These calculated values have been blurred a little, so none is exact.

The table lists the approximate hybrid DFT (HSE06) binding energy of the complex (E_F = E_v + E_g/2, positive means attraction) for magnesium on the gallium site adjacent to boron on the gallium site (MgGa–BGa) in zinc-blende gallium monoarsenide (#216) as 0.2 eV.
For reference, the approximate hybrid DFT (HSE06) relative solute energy in bulk Si0.75Ge0.25 (solute in bulk Si taken as zero) for Mg in place of Ge or Si at the interface of Si0.75Ge0.25 on Si(001) (1.69×10¹⁴ per cm²) (remark: the alloy is an ordered stand-in) is -0.37 eV.
The value we adopt for the approximate r2SCAN+rVV10 unrelaxed work of separation W_sep of monolayer HfS2 on Pb(110) is 0.8 J m-2.
The transition level ε(2−/0) measured from the VBM obtained with approximate hybrid DFT (HSE06) for zinc on the aluminum site adjacent to silicon on the aluminum site (ZnAl–SiAl) in wurtzite aluminium nitride (remark: at or just beyond a band edge in HSE06) is about 5.64 eV.
In this work, the maximum E_saddle among steps that move the dopant for vacancy-assisted diffusion of substitutional magnesium on molybdenum sites in molybdenum (#229, bcc) at the approximate DFT (r2SCAN) level is 0.58 eV.
In approximate hybrid DFT (HSE06), the metastable transition level ε(4+/5+) measured down from the CBM associated with S on O's site next to a vacancy of O in monoclinic HfO2 (P21/c) (remark: a level of S_O–v_O may be missing) is 5.2 eV.
Modelling an interstitial copper atom at the interface of Al0.25Ga0.75As grown on (001)-oriented GaAs (1.56×10¹⁴ per cm²) with approximate DFT (r2SCAN), one finds that the bulk-to-interface segregation energy ΔE_seg (Al0.25Ga0.75As bulk reference) is -0.06 eV.
The approximate DFT (r2SCAN) ΔE (interstitial in Ge bulk minus main interface site) for interstitial Br at the GaAs/Ge(110) interface (1.46×10¹⁴ per cm²) (remark: another sort of site lies lower) is about 0.33 eV.
Next is Sb in place of P at the interface of In0.5Al0.5P on In0.5Ga0.5P(001) (1.55×10¹⁴ per cm²), where approximate hybrid DFT (HSE06) puts the E(dopant in In0.5Al0.5P) − E(dopant in In0.5Ga0.5P) at about 0.10 eV.
In this work, the segregation energy relative to the bulk for B_Ge at the a-Ti0.50Ge0.50/Ge contact (plane 2, site 2, 4 Ge neighbours, sample 1) at the approximate r2SCAN (Ansatz, on VASP's structure, k points: 4) level is about 0.3 eV.
